Surrogate-model predictions for real and hypothetical materials:

Task: estimate the ML-r2SCAN result for the Al<sub>15</sub>Ga<sub>16</sub>Si<sub>2</sub>As<sub>31</sub> (31-1) surface [Cm].
Answer: surface energy 0.82 J/m^2

Task: estimate the ML-r2SCAN+rVV10 result for orthorhombic Cr<sub>3</sub>C<sub>2</sub>(100) with a rhombohedral ZnPdF<sub>6</sub>(01-12) overlayer (remark: this method failed a lab check).
Answer: work of separation 4.37 J/m^2